## amorphous Hf$_{0.5}$Y$_{0.5}$O$_{1.07}$N$_{0.46}$ on Ge
ML-r²SCAN with hybrid band edges results
remark: a learned potential made the glass; this method failed a lab check
conduction-edge offset (Hf$_{0.5}$Y$_{0.5}$O$_{1.07}$N$_{0.46}$ minus Ge): 2.06 eV